## CaGeSiO5 in C2/c, P on Si's site
ML-HSE06 results
remark: further charges may be stable
acceptor ionization energy (0/-): 5.53 eV

## lisiguangite (PtCuBiS3), vacancy on the copper sublattice (V(Cu))
ML-r2SCAN with HSE06 band edges results
remark: further charges may be stable
acceptor ionization energy (0/-): 0.00 eV

## Mo2Zn3O9 in P21/m, substitutional nitrogen on the oxygen site (N(O))
ML-HSE06 results
remark: further charges may be stable
acceptor ionization energy (0/-): 1.48 eV

## ScHo3S6 in Ia-3, vacancy on the scandium sublattice (V(Sc))
ML-DD-RSH-CAM results
remark: further charges may be stable; 4f levels left out
acceptor ionization energy (0/-): 1.30 eV

## BiAsTe2S in R3m, substitutional phosphorus on the sulfur site (P(S))
ML-HSE06 results
remark: further charges may be stable
acceptor ionization energy (0/-): 0.00 eV

## Ga2CaO4 in Pna21, substitutional lithium on the calcium site (Li(Ca))
ML-r2SCAN with HSE06 band edges results
remark: further charges may be stable
acceptor ionization energy (0/-): 1.60 eV

## Ge2ON2 in Cmc21, substitutional sulfur on the nitrogen site (S(N))
ML-HSE06 results
remark: further charges may be stable
acceptor ionization energy (0/-): 3.57 eV

## RuBiS in P21/c, vacancy on the ruthenium sublattice (V(Ru))
ML-HSE06 results
remark: further charges may be stable
acceptor ionization energy (0/-): 0.54 eV

## AgLiSb2Se4 in P21/m, vacancy on the selenium sublattice (V(Se))
ML-r2SCAN with HSE06 band edges results
remark: further charges may be stable
acceptor ionization energy (0/-): 0.74 eV

## Li8N2Te in I41md, substitutional vanadium on the lithium site
ML-DD-RSH-CAM results
remark: further charges may be stable
acceptor ionization energy (0/-): 3.78 eV

## V4CrS8 in P63/mmc, substitutional silicon on the vanadium site (Si(V))
ML-r2SCAN+rVV10 with HSE06 band edges results
remark: further charges may be stable
acceptor ionization energy (0/-): 0.53 eV

## Cu2(SO4)3 in C2/c, Ti on S's site
ML-r2SCAN with HSE06 band edges results
remark: further charges may be stable
acceptor ionization energy (0/-): 1.06 eV

## Ba3BO3As in P63/mmc, substitutional nitrogen on the oxygen site (N(O))
ML-r2SCAN with HSE06 band edges results
remark: further charges may be stable
acceptor ionization energy (0/-): 0.56 eV

## RhNa9Si6O18 in R3c, vacancy on the silicon sublattice (V(Si))
ML-r2SCAN with HSE06 band edges results
remark: further charges may be stable
acceptor ionization energy (0/-): 1.73 eV

## ordered Mg0.4Cd0.6Se in I-4m2, substitutional nitrogen on the selenium site (N(Se))
ML-r2SCAN+rVV10 with HSE06 band edges results
remark: further charges may be stable
acceptor ionization energy (0/-): 0.38 eV

## Mg2Ge in Fm-3m, substitutional sulfur on the germanium site (S(Ge))
ML-HSE06 results
remark: further charges may be stable
acceptor ionization energy (0/-): 0.85 eV

## CdCu2SiTe4 in P-1, copper antisite on the cadmium site (Cu(Cd))
ML-r2SCAN+rVV10 with HSE06 band edges results
remark: further charges may be stable
acceptor ionization energy (0/-): 0.03 eV

## In2BaSe4 in Fddd, substitutional manganese on the indium site (Mn(In))
ML-HSE06 results
remark: further charges may be stable
acceptor ionization energy (0/-): 0.70 eV

## MoTe2 in P-6m2, substitutional yttrium on the molybdenum site (Y(Mo))
ML-r2SCAN+rVV10 with HSE06 band edges results
remark: further charges may be stable
acceptor ionization energy (0/-): 0.40 eV

## GeCeO4 in P-1, substitutional cobalt on the germanium site (Co(Ge))
ML-r2SCAN with HSE06 band edges results
remark: further charges may be stable
acceptor ionization energy (0/-): 1.73 eV

## Cu2Mg7S8 in P-3m1, Mg on S's site
ML-r2SCAN with HSE06 band edges results
remark: further charges may be stable
acceptor ionization energy (0/-): 2.28 eV

## MgTiO3 in R3c, Na on Mg's site
ML-r2SCAN with HSE06 band edges results
remark: further charges may be stable
acceptor ionization energy (0/-): 1.02 eV

## CdGeAsP in Cc, substitutional nickel on the germanium site (Ni(Ge))
ML-r2SCAN with HSE06 band edges results
remark: further charges may be stable
acceptor ionization energy (0/-): 0.33 eV

## ordered Mg0.25Zn0.75O in Pmn21, substitutional lithium on the magnesium site (Li(Mg))
ML-DD-RSH-CAM results
remark: further charges may be stable
acceptor ionization energy (0/-): 1.82 eV